At the ML-HSE06 hybrid DFT level, Al5Cr4CuSb2Se11 [#164] shows a predicted band gap of 0.03 eV. According to ML-r2SCAN+rVV10, a film of InN(0001)A (P63mc) on BAs(100) (F-43m) (remark: this method failed a lab check) has a work of separation of 3.31 J/m². According to ML-r2SCAN meta-GGA, HfNb2N3 (hafnium niobium nitride) [#65] has a shear modulus of 160 GPa. According to ML-r2SCAN meta-GGA, MgZn3O4 [P3m1] has a formation energy of -1.95 eV per atom.